Estimates, from a fitted model

ML-estimated lattice constant a [Å]:
SbBr3F2 (I-4): 9.16
Zn2Fe2Te2OCl2 (I4/mmm): 4.379
Ho0.9RuAl12.1 (P63/mmc): 10.06
Cs4Mn3CdF12 (R-3m): 5.620
Al0.08Au2Ga2In0.92 (P63/mmc): 4.390
Fe0.47Co0.53Ge2 (I4/mcm): 5.838
V3Sr2Se2 (R-3m): 4.857
Sr1.96Ca0.04NiCrO6 (I4/m): 5.551
Zn0.99Cd0.01S (F-43m): 5.464
CePt2B2C (I4/mmm): 3.834
Sm2Fe14.85Co2.15 (R-3m): 7.61
Y0.4Sr0.6Pt3S4 (Pm-3n): 7.71
SrIn4 (P63/mmc): 4.963
LaSn12Ru4 (Im-3): 9.38
CdMnGe (P4/nmm): 4.137
Cs6Na3GaSb4 (P63/mmc): 10.54
Mn0.94Si0.0246Ge0.7954Er2.02Te5 (P-3m1): 8.51
YbAl13 (Fm-3c): 10.79
NdTmSb (P4/nmm): 4.374
ErLa2Pt2 (I4/mmm): 7.40
Au0.61Ga0.39 (Fm-3m): 7.21
Cr2Cu3F8H6IrO6 (R-3): 8.16
K2PbW2O8 (R-3m): 6.105
Rh1.08Ge0.6Si0.4 (P213): 5.540
LaGeSbO6 (P312): 5.111
Ba4PrFe3O12 (R-3m): 5.447
Ni8Bi8TeI (P4): 8.76
MnP2SiO9 (P4/ncc): 8.61
Cs13P4Cl3N10 (Fm-3m): 10.47
Mo0.9Fe0.1 (Im-3m): 6.94
La6Mg23 (Fm-3m): 10.28
Ni1.2Sn2.8 (P63/mmc): 6.256